Surrogate-model predictions

crystal, functional, remark, work of separation (WoS) [J/m2]
Fm-3m Pb(100) on Fm-3m KF(100), ML-predicted r²SCAN+rVV10, this method failed a lab check: work of separation, 0.21